Rough figures, taken from calculations and perturbed at random.

Going by approximate r²SCAN+rVV10 with HSE06 band edges, the conduction offset (film less substrate) for the Al2O3(100) [C2/m]/InGaP2(001) [P-4m2] [zincblende (100)] interface should be 1.2 eV.
For a system consisting of the Zn2SnO4(100) [Imma] [spinel (110)]/RbLaS2(10-14) [R-3m] interface, the approximate r²SCAN+rVV10 with HSE06 band edges conduction offset (film less substrate) is -1.84 eV.
The predicted conduction offset (film less substrate) for Cc Cu2GeS3(010) on Fm-3m MgO(100), using approximate r²SCAN+rVV10 with HSE06 band edges, is -3.68 eV.
The conduction offset (film less substrate) obtained with approximate r²SCAN+rVV10 with HSE06 band edges for F-43m BN(110) on Cmm2 V2MoO8(010) is 4.6 eV.
Property: conduction offset (film less substrate); system: P63/mmc LaSeF(0001) on Fm-3m BaF2(111); approximate r²SCAN+rVV10 with HSE06 band edges value: about -2.6 eV.
The predicted conduction offset (film less substrate) for the La2Sn2O7(100) [Fd-3m]/MnSe(100) [Fm-3m] interface, using approximate r²SCAN+rVV10 with HSE06 band edges, is about -1.72 eV.
Here the conduction offset (film less substrate) for the PbZrO3(100) [Pbam]/As2S3(010) [P2_1/c] interface is given by approximate r²SCAN+rVV10 with HSE06 band edges as about 0.48 eV.
As for F-43m TiCoSb(100) on Cmce LaOS(201), the conduction offset (film less substrate) with approximate r²SCAN+rVV10 with HSE06 band edges comes out at about -1.1 eV.
If approximate r²SCAN+rVV10 with HSE06 band edges is used for P42/mnm CoF2(110) on Pnma Ca3SiO(001), the resulting conduction offset (film less substrate) is 1.47 eV.
Note that the approximate r²SCAN+rVV10 with HSE06 band edges conduction offset (film less substrate) for the InSe(0001) [P-6m2]/PdSe(100) [P4_2/mbc] interface is -0.25 eV.
Approximate r²SCAN+rVV10 with HSE06 band edges puts the conduction offset (film less substrate) for the NaErS2(0001) [R-3m]/ZnS(0001)A [P6_3mc] [4H polytype] interface (remark: 4f levels left out) at 2.75 eV.
The table lists the approximate r²SCAN+rVV10 with HSE06 band edges conduction offset (film less substrate) for the V2O5(001) [P2_1/m]/NdCuS2(001) [P2_1/c] interface (remark: 4f levels left out) as about -1.17 eV.
The entry for the GeO2(100) [P4_2/mnm]/Sr2GeSe4(010) [Ama2] interface records the approximate r²SCAN+rVV10 with HSE06 band edges conduction offset (film less substrate) as about -1.01 eV.
